# Values estimated by a neural network for known or invented materials (not first-principles results)

* orthorhombic ThAsTe (Pnma): ML-r2SCAN+SOC SOC-induced spin-splitting parameter α (conduction band) 0.000 eV Å
* monoclinic Ba4Sr8Ta2In4O23 (Pm): ML-r2SCAN+SOC SOC-induced spin-splitting parameter α (conduction band) 0.063 eV Å
* cubic CaLu2O4 (Fd-3m): ML-r2SCAN+SOC SOC-induced spin-splitting parameter α (conduction band) 0.000 eV Å
* tetragonal Ba2IrH5 (P4/nmm): ML-r2SCAN+SOC SOC-induced spin-splitting parameter α (conduction band) 0.000 eV Å
* rhombohedral Ba2CaAl2O6 (R-3m): ML-r2SCAN+SOC SOC-induced spin-splitting parameter α (conduction band) 0.000 eV Å
* triclinic Cu2InAlSeTe3 (P1): ML-r2SCAN+SOC SOC-induced spin-splitting parameter α (conduction band) 0.396 eV Å
* trigonal PbSmFO6 (P-31c): ML-r2SCAN+SOC SOC-induced spin-splitting parameter α (conduction band) 0.000 eV Å
* Sr3ZnGe2 (P21/c): ML-r2SCAN+SOC SOC-induced spin-splitting parameter α (conduction band) 0.000 eV Å
* orthorhombic Rb8Sb2Te (Immm): ML-r2SCAN+SOC SOC-induced spin-splitting parameter α (conduction band) 0.000 eV Å
* trigonal Rb2AgCrCl6 (P-3m1): ML-r2SCAN+SOC SOC-induced spin-splitting parameter α (conduction band) 0.000 eV Å
* rhombohedral Ra2MgB6O12 (R-3): ML-r2SCAN+SOC SOC-induced spin-splitting parameter α (conduction band) 0.000 eV Å
* monoclinic Rb3Ga2Br8Cl3 (P21/c): ML-r2SCAN+SOC SOC-induced spin-splitting parameter α (conduction band) 0.000 eV Å
* C14H12S2O6 (P21/c): ML-r2SCAN+SOC SOC-induced spin-splitting parameter α (conduction band) 0.000 eV Å
* B14H18PdO6 (P21/c): ML-r2SCAN+SOC SOC-induced spin-splitting parameter α (conduction band) 0.000 eV Å
* triclinic AgH4PbNClF3 (P1): ML-r2SCAN+SOC SOC-induced spin-splitting parameter α (conduction band) 0.494 eV Å
* O28H18N6 (P-1): ML-r2SCAN+SOC SOC-induced spin-splitting parameter α (conduction band) 0.000 eV Å
* triclinic C9H9ClCuLi5 (P-1): ML-r2SCAN+SOC SOC-induced spin-splitting parameter α (conduction band) 0.000 eV Å
* monoclinic Tl2CeSb2Se6 (C2/m): ML-r2SCAN+SOC SOC-induced spin-splitting parameter α (conduction band) 0.000 eV Å
* monoclinic C16H14N8S2 (P21/c): ML-r2SCAN+SOC SOC-induced spin-splitting parameter α (conduction band) 0.000 eV Å
* orthorhombic Tl2(HBr2)Br (Immm): ML-r2SCAN+SOC SOC-induced spin-splitting parameter α (conduction band) 0.000 eV Å
* orthorhombic barium orthotitanate (Ba2TiO4) (Pbam): ML-r2SCAN+SOC SOC-induced spin-splitting parameter α (conduction band) 0.000 eV Å
* Rb10Si2P3Se25 (P-1): ML-r2SCAN+SOC SOC-induced spin-splitting parameter α (conduction band) 0.000 eV Å
* triclinic GaSi5AsH5I3 (P-1): ML-r2SCAN+SOC SOC-induced spin-splitting parameter α (conduction band) 0.000 eV Å
* tetragonal BeAu2SiTe4 (I-4): ML-r2SCAN+SOC SOC-induced spin-splitting parameter α (conduction band) 0.478 eV Å
* trigonal CsK2Br3 (P-3m1): ML-r2SCAN+SOC SOC-induced spin-splitting parameter α (conduction band) 0.000 eV Å
* monoclinic K2YNbO4 (P21/m): ML-r2SCAN+SOC SOC-induced spin-splitting parameter α (conduction band) 0.000 eV Å
* LaCl4H10F6 (P21/c): ML-r2SCAN+SOC SOC-induced spin-splitting parameter α (conduction band) 0.000 eV Å
* triclinic BaSr7Ca8Sb8O4 (P-1): ML-r2SCAN+SOC SOC-induced spin-splitting parameter α (conduction band) 0.000 eV Å
* C17H15BF2Ba2O2 (P-1): ML-r2SCAN+SOC SOC-induced spin-splitting parameter α (conduction band) 0.000 eV Å
* orthorhombic Rb2PdTe2 (Immm): ML-r2SCAN+SOC SOC-induced spin-splitting parameter α (conduction band) 0.000 eV Å
* monoclinic Cs3NaZn2H8 (C2): ML-r2SCAN+SOC SOC-induced spin-splitting parameter α (conduction band) 0.105 eV Å
* orthorhombic BiYO3 (Pna21): ML-r2SCAN+SOC SOC-induced spin-splitting parameter α (conduction band) 0.718 eV Å